A fitted model's guesses for real and hypothetical materials (not first-principles results):

We ran ML-r²SCAN with hybrid band edges on the 1L-WS<sub>2</sub>–amorphous La<sub>0.5</sub>Sc<sub>0.5</sub>O<sub>0.91</sub>N<sub>0.39</sub> interface (remark: a learned potential made the glass; this method failed a lab check) and found that its CBO (La<sub>0.5</sub>Sc<sub>0.5</sub>O<sub>0.91</sub>N<sub>0.39</sub> relative to WS<sub>2</sub>) is 2.5 eV. When Co3CuO6 [P2/m] is calculated with ML-HSE06, the electronic part of the relative permittivity (ε<sub>el</sub>) is 8. When the MgSe<sub>1−x</sub>Te<sub>x</sub> (x = 0.25)/InAs interface, coherently strained to (001)-oriented GaSb is calculated with ML-HSE06 + spin-orbit coupling (remark: this method failed a lab check), the VBO (MgSe<sub>0.75</sub>Te<sub>0.25</sub> relative to InAs) is -1.2 eV. When a tetragonal Pt<sub>2</sub>CuGe(001) slab [P4/nmm] is calculated with ML-r²SCAN, the F adsorption energy (r2SCAN) is -0.2 eV. When the F<sub>Te</sub> defect in hexagonal molybdenum ditelluride (MoTe<sub>2</sub>) [P-6m2] is calculated with ML-HSE06 (remark: further charges may be stable), the ε(+1/0) − E<sub>v</sub> is 0.6 eV. We ran ML-r²SCAN on tetragonal KNaTaWO<sub>6</sub> [P4bm] and found that its intrinsic resistivity at 300 K is 20 μΩ-cm. We ran ML-r²SCAN on orthorhombic Mo<sub>3</sub>GaGe<sub>5</sub> [Pnma] and found that its compression modulus is 169 GPa. We ran ML-HSE06 on orthorhombic Y<sub>2</sub>Co<sub>2</sub>Si [Immm] and found that its estimated energy band gap is 0.0 eV. We ran an ML model of a dielectric-dependent hybrid + spin-orbit coupling on the NaTaO<sub>3</sub>/PbZr<sub>x</sub>Ti<sub>1−x</sub>O<sub>3</sub> (x = 0.25) interface, coherently strained to (001)-oriented PrScO<sub>3</sub> (remark: this method failed a lab check) and found that its VBO (NaTaO<sub>3</sub> relative to PbZr<sub>0.25</sub>Ti<sub>0.75</sub>O<sub>3</sub>) is -1.0 eV. We ran ML-r²SCAN+rVV10 on a hexagonal K<sub>2</sub>Cu<sub>3</sub>Se<sub>3</sub>(20-23) slab [P6<sub>3</sub>/mcm] and found that its work function Φ is 3.9 eV. We ran ML-r²SCAN+rVV10 with HSE06 band edges on Ge<sub>2</sub>Sb<sub>2</sub>Te<sub>5</sub>(0001) [P-3m1] on top of SrSi<sub>6</sub>N<sub>8</sub>(100) [Imm2] and found that its VBO (Ge<sub>2</sub>Sb<sub>2</sub>Te<sub>5</sub> relative to SrSi<sub>6</sub>N<sub>8</sub>) is 2.3 eV. When rhombohedral Al(NH<sub>3</sub>)(NH<sub>2</sub>)F<sub>2</sub> [R3c] is calculated with ML-r²SCAN+rVV10, the average electron effective mass is 0.5 m₀. When Ba(110) deposited on Mo-terminated A15-structured Mo<sub>3</sub>Si(110) is calculated with ML-r²SCAN+rVV10 (remark: this method failed a lab check), the interfacial work of separation is 2.1 J/m². We ran ML-r²SCAN on tetragonal NiGa<sub>4</sub>N<sub>5</sub> [P-4m2] and found that its E<sub>form</sub> is -0.4 eV per atom. When CrVS4 [Cmcm] is calculated with ML-r²SCAN+U, the shear elastic modulus is 29 GPa. When Cu<sub>2</sub>ZnGeTe<sub>4</sub>(001) [I-4] covered by XeIF<sub>7</sub>(001) [I4/m] is calculated with ML-r²SCAN+rVV10 (remark: this method failed a lab check), the interfacial work of separation is 0.4 J/m². When InO(OH) [Pmn21] is calculated with ML-r²SCAN, the shear elastic modulus is 68 GPa. When NiAl(110) on TiO2(110) (brookite structure) is calculated with ML-r²SCAN+rVV10 with HSE06 band edges, the electron Schottky barrier is 0.3 eV. We ran an ML model of a learned potential on As–Te glass (41 at.% As and 59 at.% Te) and found that its density is 5.4 g/cm^3. We ran ML-r²SCAN, quasi-harmonic to first order on Al2Ga2IrPt [Pbca] and found that its average linear CTE at 300 K (r2SCAN) is 10 ×10⁻⁶ K⁻¹. When triclinic Cs<sub>3</sub>MoO<sub>4</sub> [P-1] is calculated with ML-r²SCAN+U, the E<sub>form</sub> is -1.9 eV per atom. When AuIn2 on β-Ga2O3(100) is calculated with ML-r²SCAN with HSE06 band edges (remark: this method failed a lab check), the electron Schottky barrier is 0.4 eV. We ran ML-r²SCAN on SrLa3VB2MoO14 [C2] and found that its low-frequency dielectric constant is 14. We ran ML-r²SCAN on a monoclinic Ba<sub>9</sub>Sr<sub>3</sub>Si<sub>2</sub>Ge<sub>4</sub>(100) slab [P2<sub>1</sub>/m] and found that its ionization energy is 1.9 eV.